| formula | space group | functional | phonon-limited resistivity at 300 K [μΩ cm] |
|---|---|---|---|
| Ac3Ta3N8 | P4/mbm, No. 127 | ML-DFT-r2SCAN | 89 |